# Values estimated by a neural network for real and hypothetical materials (not simulated directly)

Calculations on the CuAl2-structured Ta2B (101)/Ce (111) interface with ML-r2SCAN+rVV10 (remark: this method failed a lab check) yield a Young's contact angle of 0 °.

With ML-r2SCAN+rVV10, we obtain for the matlockite-structured BiOCl (001)/Sb (0001) interface (remark: this method failed a lab check) a Young's contact angle of 98 °.

Calculations on V(110) on YF3(111) (β-YF3 structure) with ML-r2SCAN+rVV10 (remark: this method failed a lab check) yield a Young's contact angle of 129 °.

Calculations on the CrB-structured NbB (111)/Pd (001) interface with ML-r2SCAN+rVV10 (remark: this method failed a lab check) yield a Young's contact angle of 0 °.

With ML-r2SCAN+rVV10, we obtain for the Al2O3 (01−12) (corundum type)/Pt3Sn (111) interface (remark: this method failed a lab check) a Young's contact angle of 107 °.

With ML-r2SCAN+rVV10, we obtain for the Al-ended aluminium diboride-structured AlB2 (0001)/Ru (0001) interface (remark: this method failed a lab check) a Young's contact angle of 71 °.

Calculations on the Si-ended FeSi-structured CoSi (111)/Nb (110) interface with ML-r2SCAN+rVV10 (remark: this method failed a lab check) yield a Young's contact angle of 37 °.

Calculations on Nb(110) on NbB(111) (CrB structure) with ML-r2SCAN+rVV10 (remark: this method failed a lab check) yield a Young's contact angle of 27 °.

With ML-r2SCAN+rVV10, we obtain for the zircon-structured YPO4 (100)/Zn (0001) interface (remark: this method failed a lab check) a Young's contact angle of 96 °.

Calculations on the Al-ended γ-LiAlO2-structured LiAlO2 (101)/Pt3Sn (111) interface with ML-r2SCAN+rVV10 (remark: this method failed a lab check) yield a Young's contact angle of 98 °.

With ML-r2SCAN+rVV10, we obtain for the Nb-ended 211 MAX-structured Nb2AlC (0001)/Fe (110) interface (remark: this method failed a lab check) a Young's contact angle of 42 °.

Calculations on the orthorhombic perovskite-structured LaScO3 (100)/Ru (0001) interface with ML-r2SCAN+rVV10 (remark: this method failed a lab check) yield a Young's contact angle of 119 °.